crystal; symmetry; system; functional; remark; result
a-Ni0.29Ge0.22Te0.49; -; -; ML-r²SCAN+rVV10; a learned potential made the glass; energy of formation ΔEf -0.1 eV per atom
orthorhombic La2Al10Ga3Ni9; Amm2; -; ML-r²SCAN; -; bulk modulus 123 GPa
beta-SrAl2O4; P6_3; substitutional vanadium impurity at the Al site; ML-r²SCAN with HSE06 band edges; further charges may be stable; (-/0) charge transition level above the VBM 5.4 eV
La17LuO24ICl5; P1; -; ML-r²SCAN; -; rigidity modulus 27 GPa
tetragonal GaFeP; I4_1/amd; -; ML-r²SCAN+rVV10, quasi-harmonic to first order; -; mean linear thermal expansion coefficient at 300 K from r2SCAN 11 10⁻⁶/K
Zn2Mo3O8; C2/c; -; ML-r²SCAN+U and HSE06; -; static dielectric constant ε0 14
Cu(111) on fluorite-type CdF2(110); -; -; ML-r²SCAN+rVV10; this method failed a lab check; work of interfacial separation per unit area 1.0 J/m2
AgZn2InSe4; Pmn21; -; ML-HSE06; -; estimated bandgap energy 1.6 eV
β-Co(100) deposited on hexagonal CdS(11-20), coincidence cell 2; -; -; ML-r²SCAN+rVV10 with HSE06 band edges; this method failed a lab check; n-SBH 0.0 eV
monoclinic Th2P2Se6; P2_1/c; -; ML-r²SCAN+rVV10; -; κL (avg., isotopically pure, 300 K, r2SCAN-BTE) 1.3 W/m·K
trigonal ReMnFeCoIr2; P3m1; -; ML-r²SCAN; -; estimated bandgap energy 0.0 eV
tetragonal Ti5Ga2Sn; I4/mcm; Sn_Ga–Ga_Sn double antisite, charge: 0; ML-r²SCAN; -; E_f (close antisite pair) 0.5 eV